1. melt-quenched amorphous Ag27S7Te66: ML-r2SCAN+rVV10 (remark: a learned potential made the glass) formation energy E_f 0.05 eV atom⁻¹
2. melt-quenched amorphous Ge29Se43Te28: ML-r2SCAN+rVV10 (remark: a learned potential made the glass) formation energy E_f -0.10 eV atom⁻¹
3. amorphous Al60B32Ti8 oxynitride with 42% N: ML-r2SCAN+rVV10 (remark: a learned potential made the glass) formation energy E_f -2.20 eV atom⁻¹
4. melt-quenched amorphous Ga17Sn8In6S69: ML-r2SCAN+rVV10 (remark: a learned potential made the glass) formation energy E_f -0.42 eV atom⁻¹